Learned estimates of DFT results for known or invented materials.

When Sc2CdSe4 [I-42d] is calculated with ML-r²SCAN, the mean electron mass is 1.03 electron masses. When CaSr5Te6 [C2/m] is calculated with ML-r²SCAN+rVV10, the mean electron mass is 0.36 electron masses. We ran ML-r²SCAN+U on CrNiTm2O6 [P2_1] and found that its mean electron mass is 7.3 electron masses. We ran ML-r²SCAN on ZrAg2BaF8 [P2/m] and found that its mean electron mass is 0.66 electron masses. We ran ML-r²SCAN+U on Sr3ZnV12O32 [Cm] and found that its mean electron mass is 7.7 electron masses. When V2Si2S7 [Fd-3m] is calculated with ML-r²SCAN+U, the mean electron mass is 1.79 electron masses. We ran ML-r²SCAN on Zr(PO4)F [C2/c] and found that its mean electron mass is 2.09 electron masses. When Ta2Zn4O9 [Pmm2] is calculated with ML-r²SCAN, the mean electron mass is 0.56 electron masses.